Task: estimate the ML-r²SCAN result for the (100) surface of ZnGa2As2S (Imm2).
Answer: surface energy per unit area 0.63 J m⁻²